crystal & symmetry & system & method & result \\
\hline
ordered Zr0.4Ti0.6S2 & P2_1/c & temperature: 300 & ML-r2SCAN+rVV10 & r2SCAN-BTE orientationally averaged lattice thermal conductivity at 300 K in the isotopically pure limit 2.6 W m-1 K-1 \\
yttrium bismuth oxide Y4Bi2O9 & P-3c1 & calculated at 300 K & ML-DFT (r2SCAN) & isotopically pure lattice thermal conductivity 2.6 W m-1 K-1 \\
TiSn6O8 & F-43m & at 300 K & ML-r2SCAN+rVV10 & isotopically pure lattice thermal conductivity 2.8 W m-1 K-1 \\
silver mercury yttrium telluride AgHg2YTe4 & Pmn2_1 & temperature: 300 & ML-r2SCAN+rVV10 & r2SCAN-BTE orientationally averaged lattice thermal conductivity at 300 K in the isotopically pure limit 0.31 W m-1 K-1 \\